compound & space group & case & method & remark & result \\
\hline
amorphous 64.9SiO$_{2}$-26.4Al$_{2}$O$_{3}$-8.8K$_{2}$O (mol%) & - & - & ML-r2SCAN & a learned potential made the glass & ε$_{s}$ 5.56 \\
Cd$_{3}$Ga$_{2}$Te$_{3}$Se$_{5}$ & I4/m & - & ML-HSE06 & - & clamped-ion dielectric permittivity ε(∞) 8.5 \\
I4/mmm ZrH2(101) on F-43m ZnSe(110), fit 3 & - & - & ML-r²SCAN+rVV10 with HSE06 band edges & this method failed a lab check & n-type Schottky barrier height 0.54 eV \\
Ta$_{2}$NbCo$_{9}$ & R-3m & - & ML-r2SCAN & - & electrical resistivity at 300 K 53 μΩ cm \\
KTaO3/PbSnO3 on KTaO3(001) & - & - & an ML model of a dielectric-dependent hybrid + SOC & this method failed a lab check & E$_{v}$(first layer) - E$_{v}$(second layer) -0.60 eV \\
Al$_{2}$ZrO$_{5}$(100) surface & Cmc2$_{1}$ & from the bulk band edges & ML-HSE06 & - & ionization potential 7.54 eV \\
1L-HfS$_{2}$ in contact with TiTe$_{2}$ & - & - & ML-r²SCAN+rVV10 & - & rigid work of separation 0.25 J/m^2 \\
LiSr2HfO4F & P21/m & - & ML-r2SCAN & - & clamped-ion dielectric permittivity ε(∞) 3.35 \\